Machine-learning estimates, not calculations

| Compound | Symmetry | System | Theory | Result |
|---|---|---|---|---|
| CaF2 | - | Be on Ca moving with a neighbouring V_Ca with charge -2, fluorite-type | ML-r2SCAN | activation energy for migration 1.31 eV |
| In2O3 | Ia-3 | Ge migration by the interstitial mechanism, bixbyite, charge +2 | ML-estimated r2SCAN | migration enthalpy 1.29 eV |